{"compound": "LiP4", "space_group": "No. 15", "method": "ML-HSE06", "estimated band gap [eV]": 1.56}
{"compound": "RbReO4", "space_group": "No. 36", "method": "ML-PBE0", "estimated band gap [eV]": 6.03}
{"compound": "CsBa3(CN2)(N3)F4", "space_group": "No. 18", "method": "ML-HSE06", "estimated band gap [eV]": 4.36}
{"compound": "Cd6ZrO8", "space_group": "No. 188", "method": "an ML model of an optimally tuned hybrid with spin-orbit coupling", "estimated band gap [eV]": 2.23}